ML MoTe2 contacted by IrTe2 by ML-r2SCAN+rVV10 → unrelaxed work of separation W_sep 0.35 J/m2